| compound | symmetry | functional | elastic stiffness C13 [GPa] |
|---|---|---|---|
| hexagonal Sr<sub>2</sub>Cu<sub>3</sub>Al<sub>6</sub> | P-62m | ML-DFT-r2SCAN | 42 |
| trigonal Sc<sub>2</sub>Nb<sub>2</sub>Rh<sub>3</sub> | P3m1 | ML-DFT-r2SCAN | 118 |
| orthorhombic RhAgN | Pmn2<sub>1</sub> | ML-DFT-r2SCAN | 105 |
| SmScO3 | Pnma | ML-r²SCAN+U | 130 |
| Rb2Pb(IO3)6 | R-3 | ML-DFT-r2SCAN | 16 |
| rhombohedral VSiO(CrO<sub>4</sub>)<sub>2</sub> | R3m | ML-r²SCAN+U | 40 |
| tetragonal TiNi<sub>6</sub>Pd | P4/mmm | ML-DFT-r2SCAN | 173 |
| CaMg2AlAs | P4/mmm | ML-DFT-r2SCAN | 24 |
| orthorhombic V<sub>12</sub>NiSe<sub>3</sub> | Pmmm | ML-DFT-r2SCAN | 125 |
| hexagonal Nb<sub>2</sub>PdNiAs<sub>2</sub> | P-6m2 | ML-DFT-r2SCAN | 130 |
| monoclinic Mg<sub>2</sub>GaO<sub>2</sub>(BO<sub>3</sub>) | C2/c | ML-DFT-r2SCAN | 99 |
| rhombohedral Zn<sub>4</sub>Te<sub>3</sub>S | R3m | ML-r²SCAN+rVV10 | 33 |
| tetragonal Hf<sub>2</sub>TiP<sub>2</sub> | P4/mbm | ML-r²SCAN+rVV10 | 103 |
| C5H5BrBeN3O2 | P21/c | ML-r²SCAN+rVV10 | 13 |
| rhombohedral Ca<sub>3</sub>V<sub>4</sub>Zn<sub>13</sub>Cu<sub>6</sub> | R-3m | ML-DFT-r2SCAN | 51 |
| LaSb2 | P21/c | ML-DFT-r2SCAN | 35 |
| monoclinic Y<sub>4</sub>GaTe<sub>2</sub>S | P2/m | ML-r²SCAN+rVV10 | 49 |
| tetragonal Sc<sub>2</sub>NiAl | P4/mmm | ML-DFT-r2SCAN | 77 |
| Zr4Ta3CrNiRh2 | P-3m1 | ML-DFT-r2SCAN | 115 |
| ScGeSe3 | R-3 | ML-DFT-r2SCAN | 11 |
| orthorhombic Y<sub>6</sub>Sn<sub>5</sub> | Immm | ML-DFT-r2SCAN | 37 |
| tetragonal CaNb<sub>2</sub>Al<sub>4</sub> | I4/mmm | ML-DFT-r2SCAN | 53 |
| trigonal Ag<sub>2</sub>SiF<sub>6</sub> | P-3m1 | ML-r²SCAN+rVV10 | 38 |
| monoclinic Cs<sub>3</sub>B<sub>8</sub>Ir<sub>2</sub>O<sub>7</sub> | C2 | ML-DFT-r2SCAN | 12 |